Estimated by a model fitted to DFT

Task: estimate the ML-estimated HSE06 result for a complex of a P_O substitution and a chlorine atom at an interstitial site in α-Al2O3.
Answer: binding energy for all-neutral constituents 1.8 eV

Task: estimate the ML-estimated HSE06 result for a complex of Te at a C site and interstitial Li in 4H-SiC [P63mc].
Answer: complex binding energy with E_F at mid-gap -0.54 eV

Task: estimate the ML-estimated HSE06 result for a single Mg atom replacing Hf and Lu substituting for Hf on neighbouring sites in monoclinic HfO2 [P21/c].
Answer: binding energy of the -1 complex 0.4 eV

Q: What does ML-estimated HSE06 give for the 1NN complex of an extra N atom between lattice sites with substitutional Cu on the Ga site in wurtzite GaN?
A: The neutral complex dissociation energy is 3.19 eV.

Q: What does estimated HSE06 give for an Al_Si substitution paired with gold on the silicon site in diamond cubic Si?
A: The stabilization energy of the pair in Al_Si(-1) + Au_Si(+1) + h⁺ → Al_Si–Au_Si(+1) is 1.27 eV.

Task: estimate the ML-HSE06 result for Se in place of one O atom paired with interstitial Fe in monoclinic Ga2O3.
Answer: binding energy (positive if they attract) (between neutral defects) 0.11 eV

Q: What does ML-estimated HSE06 give for a missing indium atom next to an extra, interstitial iron atom in bixbyite In2O3 [Ia-3]?
A: The binding energy (positive if they attract) (Fermi level at mid-gap) is 3.03 eV.